A fitted model's guesses for materials that may not exist (not simulated directly).

[ML-DFT (r2SCAN)] Ni2RhZn6 (P-3m1): ΔHf = -0.2 eV atom⁻¹
[ML-r2SCAN+rVV10] I3TlZn (P1, triclinic): ΔHf = -0.7 eV atom⁻¹
[ML-r2SCAN+rVV10] CdGeK2Se4 (C2/c, monoclinic): ΔHf = -0.9 eV atom⁻¹
[ML-DFT (r2SCAN)] Dy2K2O10S3 (Pnma, orthorhombic): ΔHf = -2.4 eV atom⁻¹
[ML-r2SCAN+U] Gd2Zr2O7 (Cc): ΔHf = -3.8 eV atom⁻¹
[ML-DFT (r2SCAN)] AuCu2Mg (P4/mmm, tetragonal): ΔHf = -0.2 eV atom⁻¹
[ML-DFT (r2SCAN)] Ga6Mo9Ni (I-42m, tetragonal): ΔHf = -0.1 eV atom⁻¹
[ML-DFT (r2SCAN)] S2SeTh3 (R3m, rhombohedral): ΔHf = -1.9 eV atom⁻¹